Estimates for ideal, clean interfaces

- Pnnm NiSb2(010) on Fd-3m SrPd2(100): ML-r2SCAN+rVV10 work of separation per unit area 1.97 J/m²
- Pnnm Pd2B(110) on Fm-3m Co2FeAl(100): ML-r2SCAN+rVV10 work of separation per unit area 3.41 J/m²
- Pnma CoB(210) on C2/m Ni3Sn4(001): ML-r2SCAN+rVV10 work of separation per unit area 2.74 J/m²
- P42/mnm V8N(100) on P21/m Nb2Se3(10-1): ML-r2SCAN+rVV10 work of separation per unit area 2.77 J/m²
- molybdenum disilicide-type WSi2(101) with an Au(001) overlayer: ML-r2SCAN+rVV10 (remark: this method has passed no lab check, and failed one on pairs that react) interface separation energy 2.83 J/m²
- zabuyelite-type Li2CO3(001) with a Mo(110) overlayer: ML-r2SCAN+rVV10 (remark: this method failed a lab check: a work of adhesion's change between two substrates) interface separation energy 0.51 J/m²
- fluorite-type CdF2(110) with a Pb(111) overlayer: ML-r2SCAN+rVV10 (remark: this method failed a lab check: a work of adhesion's change between two substrates) interface separation energy 0.65 J/m²
- tetragonal BiOI(001) on hexagonal ZnS(10-10) [4H polytype]: ML-r2SCAN+rVV10 work of separation per unit area 0.23 J/m²
- Pnma Cr3C(011) on Pm-3m LuMg(100): ML-r2SCAN+rVV10 work of separation per unit area 3.89 J/m²
- tetragonal V5Si3(110) on cubic BaZrO3(110): ML-r2SCAN+rVV10 (remark: this method failed a lab check: work of separation) work of separation per unit area 2.05 J/m²
- tetragonal Nb3B2(110) on monoclinic Ni3Sn4(20-1): ML-r2SCAN+rVV10 work of separation per unit area 3.3 J/m²
- hexagonal NbB2(0001) on cubic SrPd2(110): ML-r2SCAN+rVV10 work of separation per unit area 3.52 J/m²